Machine-learning estimates, not calculations

Task: estimate the ML-estimated HSE06 result for the nearest-neighbour configuration of the Y_Zn substitutional defect and an interstitial O atom in wurtzite ZnO.
Answer: binding energy of the neutral pair 0.34 eV

Task: estimate the surrogate HSE06 result for interstitial hydrogen paired with a sodium interstitial in α-quartz SiO2.
Answer: binding energy in the neutral charge state 4.47 eV

Q: What does ML-HSE06 give for substitutional Fe on the In sublattice paired with Ti in place of one In atom in zinc-blende InP?
A: The binding energy with pair and constituents neutral is 0.65 eV.

Q: What does surrogate HSE06 give for a nearest-neighbor pair of zinc in place of one hafnium atom and germanium substituting for zirconium in HfZrO4 [Pc] (an ordered alloy)?
A: The binding energy with the Fermi level at the host's own trapped hole's level is 0.41 eV.

Task: estimate the ML-estimated HSE06 result for the first-neighbour pair formed by F substituting for Se and a single Cl atom replacing Se in zinc-blende ZnSe.
Answer: charge-conserving binding energy for Cl_Se(+1) + F_Se(-1) → Cl_Se–F_Se(0) 0.71 eV

Task: estimate the estimated HSE06 result for P in interstitial configuration with charge +1 in wurtzite GaN.
Answer: kinetic barrier to long-range diffusion 1.39 eV

Task: estimate the ML-predicted r2SCAN result for migration of interstitial Pt in In2O3 [Ia-3] (bixbyite, charge +4).
Answer: migration barrier 1.78 eV

Q: What does estimated HSE06 give for N in place of one O atom paired with Ta substituting for Al in alpha-Al2O3 (remark: shallow levels aren't counted)?
A: The thermodynamic -2/-3 level above the valence band is 7.89 eV.

Q: What does estimated HSE06 give for an extra, interstitial N atom paired with an extra, interstitial N atom in monoclinic ZrO2?
A: The binding energy evaluated at the conduction band's bottom is -0.48 eV.

Q: What does ML-estimated r2SCAN give for the Ta_Si-V_Si pair, q = +1 in 4H-SiC?
A: The migration barrier is 5.55 eV.

Task: estimate the ML-HSE06 result for N at an interstitial site directly beside one Pt atom in place of a host Si atom in silicon.
Answer: neutral complex dissociation energy 1.47 eV

Task: estimate the ML-estimated r2SCAN result for Zn migration by the interstitial mechanism in TiO2 [P42/mnm] (rutile, charge 0).
Answer: hopping barrier for long-range diffusion 0.67 eV

Q: What does estimated HSE06 give for a complex of phosphorus substituting for germanium and a potassium interstitial in germanium?
A: The binding energy with the Fermi level at mid-gap is -0.29 eV.

Task: estimate the estimated HSE06 result for W at a site normally held by Ga with a single W atom replacing Ga as its nearest neighbour in zinc-blende GaP (remark: shallow levels aren't counted).
Answer: ε(0/-1) − E_V 1.97 eV

Q: What does surrogate HSE06 give for F on Te moving with a neighbouring V_Te, q = +3 in CdTe [F-43m] (zinc-blende)?
A: The long-range migration barrier is 1.1 eV.

Task: estimate the ML-predicted r2SCAN result for Mg migration by the interstitial mechanism in SnO [P4/nmm] (tetragonal, charge +2).
Answer: migration barrier 0.69 eV